Wherever a method is named below, the value is a machine-learned estimate of what it would give, not a calculation or measurement. Some random noise has been added.

The ML-predicted HSE06 number for the interstitial detachment energy (cost of moving the added interstitial far from the cluster, all species neutral) of the defect in silicon made by adding interstitial Mn to a vacant site bordered by four Zn in substitutional positions is 2.0 eV.
Note on In0.5Ga0.5As, with In and Ga in alternate (001) planes (the real alloy is mostly random) with the S-on-As substitution sitting right next to Ti substituting for Ga: pair binding energy (energy of the isolated neutral defects minus that of the neutral pair) with ML-predicted HSE06 is 0.7 eV.
With ML-predicted HSE06, the defect-pair binding energy (all species neutral, positive for attraction) for the Mn_Si substitutional defect and a single Ru atom replacing Si side by side in silicon is about 1.3 eV.
Using ML-predicted r2SCAN+rVV10, we find that the impurity-modified work of separation for Ca(111) on C-ended WC(0001) (tungsten carbide structure) with B at 1.57 monolayer coverage trapped beneath the film (remark: this method has passed no lab check, and failed one on pairs that react) is 1.8 J/m².
We report the ML-predicted r2SCAN interfacial work of separation for the Cu(111)/B-ended NbB2(0001) (aluminium diboride structure) junction incorporating 0.38 ML of C (remark: not checked against measurements) as 1.8 J/m2.
